Surrogate-model predictions

formula	method	remark	W_sep [J/m^2]
Pbam Ti9Se2(100) on Fm-3m LaMg3(110)	surrogate r2SCAN+rVV10	-	2.34
CuGaS2 (101) covered by Ti2AlN (0001)	surrogate r2SCAN+rVV10	this method failed a lab check: work of separation	3.26